Estimated by a model fitted to DFT

Compound & Functional & Remark & Result \\
\hline
BaNb4O6(001) [P4/mmm]/BaSb2O6(11-20) [P-31m] junction & surrogate r²SCAN+rVV10 & this method failed a lab check: work of separation & separation work 2.06 J m⁻² \\
Hf(10-11) [P63/mmc]/LaSeF(10-12) [P63/mmc] junction & surrogate r²SCAN+rVV10 & this method failed a lab check: work of separation & separation work 1.95 J m⁻² \\
TaB2(10-12) [P6/mmm]/MnPd(001) [P4/mmm] junction & surrogate r²SCAN+rVV10 & - & separation work 4.32 J m⁻² \\
YGa2(0001) [P6/mmm]/Zr2InN(0001) [P63/mmc] junction & surrogate r²SCAN+rVV10 & - & separation work 3.26 J m⁻² \\
Ni3C(01-12) [R-3c]/Ca(110) [Fm-3m] junction & surrogate r²SCAN+rVV10 & - & separation work 2.85 J m⁻² \\
MoB(001) [I41/amd]/Ga(100) [Cmce] junction & surrogate r²SCAN+rVV10 & - & separation work 2.55 J m⁻² \\
Ba(110) coating on fluorite-type CeO2(111) & surrogate r²SCAN+rVV10 & this method failed a lab check: a work of adhesion's change between two substrates & ideal work of separation (W_sep) 2.04 J m⁻² \\
R-3m LiRhO2(10-14) on I-42d AgAlTe2(101) & surrogate r²SCAN+rVV10 & - & separation work 1 J m⁻² \\